Estimates from a network trained on simulations for materials that may not exist

Fe3W on amorphous ZrO2; ML-DFT-r2SCAN (remark: a learned potential made the glass; this method failed a lab check); metal gate effective work function 4.24 eV
Ba$_8$Se$_7$S [F-43m]; ML-DFT-HSE06; enthalpy of formation -2.19 eV/atom
Ru$_3$Mo/a-Al$_2$O$_3$; ML-DFT-r2SCAN (remark: a learned potential made the glass; this method failed a lab check); metal gate effective work function 4.41 eV
calcium hafnium nitride CaHfN$_2$ [P4/nmm], $\mathrm{Ca_{Hf}}$ center, under the most favorable growth conditions for the defect; ML-r2SCAN with HSE06 band edges (remark: further charges may be stable); formation energy for E$_F$ in the middle of the band gap 2.10 eV